Estimated by a model fitted to DFT

Calculations on Ga on Ti's site next to Li on Ti's site in rutile TiO2 (P42/mnm) with ML-hybrid DFT (HSE06) yield a binding energy of the complex ((Ga_Ti–Li_Ti)⁻¹ from Ga_Ti⁰ + Li_Ti⁻¹, positive = bound) of 0.45 eV.
Calculations on the C–Cu complex (C_i–Cu_i) in tungstenite (S2W) (P63/mmc, #194) with ML-hybrid DFT (HSE06) yield a binding energy of the complex (Fermi energy at the conduction band edge, positive = bound) of 1.87 eV.
With ML-hybrid DFT (HSE06), we obtain for the Cl–Co complex (Cl_O–Co_i) in monoclinic Ga2O3 a binding energy of the complex (neutral defects, positive = bound) of -0.52 eV.
With ML-DFT (r2SCAN), we obtain for vacancy-mediated Fe diffusion on the Y sublattice in FOY (R-3m, #166) (rhombohedral, q = +2) a migration barrier of 3.55 eV.
With ML-predicted hybrid DFT (HSE06), we obtain for the F–F complex (F_Si–F_Si) in diamond cubic Si (remark: shallow levels aren't counted) a trap level Et − Ev (+2/+1) of 0.6 eV.
With ML-estimated hybrid DFT (HSE06), we obtain for the W–Li complex (W_Hf–Li_i) in monoclinic HfO2 (P21/c, #14) (remark: shallow levels aren't counted) a trap level Et − Ev (0/-2) of 5.14 eV.
With ML-predicted hybrid DFT (HSE06), we obtain for the W–Ga complex (W_Ga–Ga_i) in wurtzite GaN (P63mc, #186) a binding energy of the complex (Fermi energy at the valence band edge, positive = bound) of -3.4 eV.
With ML-estimated hybrid DFT (HSE06), we obtain for the S–Se complex (S_Ge–Se_Ge) in Ge-I a binding energy of the complex (Fermi energy at mid-gap, positive = bound) of 1.62 eV.
Calculations on the K–Si complex (K_In–Si_O) in cubic In2O3 with ML-hybrid DFT (HSE06) (remark: shallow levels aren't counted) yield a trap level Et − Ev (+2/0) of 2.53 eV.
With ML-predicted hybrid DFT (HSE06), we obtain for the In–C complex (In_Si–C_i) in 4H-CSi (P63mc, #186) (remark: shallow levels aren't counted) a trap level Et − Ev (+1/0) of 1.53 eV.
With ML-predicted hybrid DFT (HSE06), we obtain for a vacancy of Al next to interstitial vanadium (V, which isn't a vacancy) in θ-Al2O3 (C2/m) (remark: shallow levels aren't counted) a trap depth Ec − Et (-1/-2) of 1.96 eV.
Calculations on the As–Cu complex (As_O–Cu_Y) in bixbyite O3Y2 with ML-predicted hybrid DFT (HSE06) yield a binding energy of the complex (Fermi energy at mid-gap, positive = bound) of 2.06 eV.
Calculations on interstitial vanadium diffusion in O2Sn (P42/mnm, #136) (rutile, q = +2) with estimated DFT (r2SCAN) yield a migration barrier of 0.95 eV.
Calculations on the Cu–Zn complex (Cu_Si–Zn_Si) in low quartz (O2Si) with surrogate hybrid DFT (HSE06) yield a binding energy of the complex ((Cu_Si–Zn_Si)⁻³ from Cu_Si⁻¹ + Zn_Si⁻², positive = bound) of -0.79 eV.
Calculations on N on As's site next to S on As's site in CuAu-I ordered InGaAs2 (P-4m2) (an ordered alloy) with estimated hybrid DFT (HSE06) yield a binding energy of the complex (neutral defects, positive = bound) of 0.01 eV.
Calculations on the Zr–Co complex (Zr_Zn–Co_i) in zinc-blende SeZn with surrogate hybrid DFT (HSE06) yield a binding energy of the complex (neutral defects, positive = bound) of 0.49 eV.